Predictions of a model fitted to DFT for known or invented materials (not first-principles results)

ML-r2SCAN+rVV10 run on Fd-3m LuIr2(110) on Pm-3n Nb3Te(110) (remark: this method failed a lab check) finished: separation work = 5.6 J/m^2
ML-r2SCAN run on Sc4Zr3O12 (space group P1) finished: optical dielectric constant calculated with r2SCAN = 4.6
ML-r2SCAN+U run on monoclinic BaO10P2V2 (space group P21/c, no. 14) (remark: without LO-TO splitting) finished: maximum zone-center phonon frequency (no LO-TO splitting) = 1184 cm-1
ML-r2SCAN with HSE06 band edges run on Na on α-Ga2O3(0001) (remark: this method failed a lab check) finished: barrier height ΦBn = 0.3 eV
ML-r2SCAN run on W, dilute Si impurity finished: solution energy relative to the elemental solute = 0.5 eV
ML-HSE06 run on Cs2Na4Zn3Ag6As6 (space group Cm) finished: predicted E_gap = 0.4 eV
ML-r2SCAN run on a-P12.8Al10.2Si9.9O67.1 (remark: a learned potential made the glass) finished: low-frequency dielectric constant = 4.4
ML-r2SCAN+rVV10 run on orthorhombic Ge4S5Sb (space group Immm, no. 71) finished: predicted E_gap = 0.0 eV
ML-HSE06 run on monoclinic PH12PdC10NO (space group P21, no. 4) finished: predicted E_gap = 3.9 eV
ML-r2SCAN+rVV10 with HSE06 band edges run on tetragonal GeO2(101)/ZnSnP2(110) interface, coincidence cell 2 finished: valence band discontinuity ΔEv (positive if higher in GeO2) = -2.4 eV
ML-r2SCAN run on amorphous Ga78In11Zn11 oxide (remark: a learned potential made the glass) finished: low-frequency dielectric constant = 12
ML-r2SCAN+rVV10 run on MoO2(010) (tugarinovite structure)/Ir(111) interface (remark: this method failed a lab check) finished: ideal work of separation (W_sep) = 1.5 J/m^2